Estimated by a model fitted to DFT

Compound, Functional, Remark, Work of separation [J/m2]
cubic TiW(100) [bcc (100)]/tetragonal CuAu(001) interface, ML-predicted r2SCAN+rVV10, -, 4.2
orthorhombic KO(010)/cubic GaP(110) interface, ML-predicted r2SCAN+rVV10, -, 0.5
WC-type MoP(101̄1)/tetragonal Ir₃Si(001) interface, ML-predicted r2SCAN+rVV10, -, 4.6
interface between CoAl(110) and LaGaO₃(100), ML-predicted r2SCAN+rVV10, this method failed a lab check: a work of adhesion's change between two substrates, 1.7
bcc Mo(111)/cubic BAs(111)B interface, ML-predicted r2SCAN+rVV10, this method failed a lab check: work of separation, 3.6
cubic InSb(111)A/orthorhombic CsS(010) interface, ML-predicted r2SCAN+rVV10, -, 0.4
rhombohedral GeSb₂Te₄(0001)/cubic CdF₂(110) interface, ML-predicted r2SCAN+rVV10, -, 0.4
CsCl-type YbPd(111)/hexagonal YCu₅(112̄1) interface, ML-predicted r2SCAN+rVV10, -, 2.8
Fd-3m YRh2(110) on Fm-3m Rb2PbCl6(110), ML-predicted r2SCAN+rVV10, this method failed a lab check: work of separation, 2.5
tetragonal W₅Si₃(110)/body-centered tetragonal In(110) interface, ML-predicted r2SCAN+rVV10, -, 2.4
pyrochlore Bi₂Ru₂O₇(111)/Td-WTe₂(001) interface, ML-predicted r2SCAN+rVV10, -, 0.7
hexagonal YCu₅(101̄0)/monoclinic Zn₂V₂O₇(021) interface, ML-predicted r2SCAN+rVV10, this method failed a lab check: work of separation, 2.3
hexagonal Pt₂Si₃(0001)/tetragonal TaTe₄(100) interface, ML-predicted r2SCAN+rVV10, -, 1
cubic Y₂Ti₂O₇(100)/tetragonal Y₂Ge₂O₇(001) interface, ML-predicted r2SCAN+rVV10, -, 1.7
orthorhombic BaCl₂(001)/monoclinic ScTaO₄(010) interface, ML-predicted r2SCAN+rVV10, -, 0.6
L21 Co₂FeAl(110)/Pu2C3-type Y₂C₃(110) interface, ML-predicted r2SCAN+rVV10, -, 2.5
cubic LaSe(100)/hexagonal Zr(101̄1) interface, ML-predicted r2SCAN+rVV10, -, 1.8
hexagonal HfB₂(101̄1)/cubic LaP(100) interface, ML-predicted r2SCAN+rVV10, this method failed a lab check: work of separation, 1.9
interface between Pb(001) and rock salt-structured TaN(001), ML-predicted r2SCAN+rVV10, "this method has passed no lab check, and failed one on pairs that react", 1
hexagonal Sr(0001)/δ-Ni₂Si(100) interface, ML-predicted r2SCAN+rVV10, -, 2.6
fcc Cu(111)/rhombohedral MnTiO₃(0001) interface, ML-predicted r2SCAN+rVV10, this method failed a lab check: work of separation, 1.2
trigonal PtSe₂(0001)/orthorhombic SrZnO₂(001) interface, ML-predicted r2SCAN+rVV10, this method failed a lab check: work of separation, 0.6
cubic LaRh₂(111)/β′-TaRu(110) interface, ML-predicted r2SCAN+rVV10, -, 3.5
hexagonal ZrNi₃(0001)/cubic ScPt(111) interface, ML-predicted r2SCAN+rVV10, -, 3.4
hexagonal Nb₂AlC(101̄0)/TiO₂(100) (P4₂/mnm) interface, ML-predicted r2SCAN+rVV10, this method failed a lab check: work of separation, 1.5
interface between Bi(0001) and TiC(001), ML-predicted r2SCAN+rVV10, "this method has passed no lab check, and failed one on pairs that react", 0.6
tetragonal Ta₅Ge₃(101)/tetragonal Ti₃Ge(101) interface, ML-predicted r2SCAN+rVV10, -, 4.1
α-Mg₃Sb₂(0001)/ilmenite-type CaSnO₃(0001) interface, ML-predicted r2SCAN+rVV10, -, 1.1
hexagonal Co(0001)/WC-type ZrTe(101̄1) interface, ML-predicted r2SCAN+rVV10, -, 3
hexagonal ScB₂(0001)/cubic NiMnSb(111) interface, ML-predicted r2SCAN+rVV10, -, 4.3
interface between Cd(0001) and NiSi₂(110), ML-predicted r2SCAN+rVV10, "this method has passed no lab check, and failed one on pairs that react", 1.3
anti-ThCr2Si2-type La₂BiO₂(103)/hexagonal WS₂(0001) interface, ML-predicted r2SCAN+rVV10, this method failed a lab check: work of separation, 0.6